Estimated by a model fitted to DFT

estimated hybrid DFT (HSE06) run on monoclinic hafnium oxide (P21/c), P atom occupying an O lattice site paired with a Sr atom occupying a Hf lattice site (P_{O}–Sr_{Hf}) finished: binding energy (positive if they attract) (P_O(-1) + Sr_Hf(-2) → P_O–Sr_Hf(-3)) = -0.4 eV